Machine-learning estimates, not calculations

Formula  Functional  Interfacial work of separation [J/m^2]
Pm-3m HoHg(100) on Fm-3m Pb(110)  ML-r2SCAN+rVV10  2.05